Surrogate-model predictions

Crystal & Space group & Case & Theory & Migration barrier [eV] \\
\hline
β-Ga2O3 & C2/m, No. 12 & interstitial He diffusion, q=+2 & ML-estimated DFT-HSE06 & 0.94 \\
bixbyite In2O3 & Ia-3, No. 206 & interstitial As diffusion, q=-1 & surrogate DFT-HSE06 & 1.44 \\